ML estimates for materials that may not exist (not first-principles results):

ML-r²SCAN predicts that the (010) surface of AgAsO2 in Cc has an ionization energy of 5.5 eV. ML-r2SCAN+rVV10 predicts that the (110) surface of PdTiS4 in P4122 has an ionization energy of 5.9 eV.